Rough figures, taken from calculations and perturbed at random.

For the Cu₂WS₄/MoSi₂N₄ vdW heterojunction (remark: this method failed a lab check: barrier for holes), we find the approximate r²SCAN+rVV10 with HSE06 band edges valence band lineup (MoSi₂N₄ measured from Cu₂WS₄) to be 0.59 eV.
In approximate r²SCAN (Ansatz, unrelaxed, k points: 4), the segregation energy with respect to a bulk site associated with Ga for Si in plane 2 (site 3, with 4 Si as neighbours) at a contact of amorphous Ni0.50Si0.50 on Si, sample 4 is about -0.08 eV.
The entry for a gallium substitutional on magnesium complexed with hydrogen at an interstitial site (Ga_{Mg}–Hᵢ) in periclase (MgO) records the approximate DFT-r2SCAN complex binding energy for (Ga_{Mg}-Hᵢ)²⁺ formed from Ga_{Mg}⁺ + Hᵢ⁺ (positive if bound) as about -0.5 eV.
For Cu migration by the interstitial mechanism in InP (F-43m, zinc-blende, charge +1), approximate DFT-r2SCAN gives the barrier to long-range migration in three dimensions as 0.81 eV.
Question: For vacancy-assisted diffusion of substitutional germanium on ruthenium sites in hcp Ru (P6₃/mmc, hexagonal), what is the activation energy of the diffusion coefficient in approximate DFT-r2SCAN? Answer: 3.86 eV.
System: the Si₀.₇₅Ge₀.₂₅/Si(001) heterostructure with an interfacial Ge or Si atom replaced by Se (1.69×10¹⁴ atoms/cm²) (remark: the alloy is an ordered stand-in); functional: approximate DFT-r2SCAN; segregation energy relative to bulk silicon: about -0.06 eV.
For a system consisting of a magnesium substitutional on zirconium complexed with a magnesium substitutional on zirconium (Mg_{Zr}–Mg_{Zr}) in monoclinic ZrO₂ (P2₁/c, monoclinic) (remark: the host may rearrange around Mg_Zr–Mg_Zr(0); the host may rearrange around Mg_Zr–Mg_Zr(-1)), the approximate DFT-r2SCAN E(0/-) - E_VBM is 0.79 eV.
In this work, the p-type Schottky barrier height for Pnma NiSi(111) on P63/mmc MoTe2(0001) (remark: this method failed a lab check: a barrier's change between two metals on one substrate) at the approximate r²SCAN+rVV10 with HSE06 band edges level is about 0.68 eV.
System: C migration by the vacancy mechanism in BN (F-43m, zinc-blende, on N's site, paired with a vacancy of N, charge 0); functional: approximate DFT-HSE06; highest saddle-point energy for solute jumps: 6.46 eV.
Result for a magnesium substitutional on indium complexed with a zinc substitutional on indium (Mg_{In}–Zn_{In}) in cubic InP (F-43m, cubic), approximate DFT-HSE06 level, complex binding energy for (Mg_{In}-Zn_{In})²⁻ formed from Mg_{In}⁻ + Zn_{In}⁻ (positive if bound): about -0.59 eV.
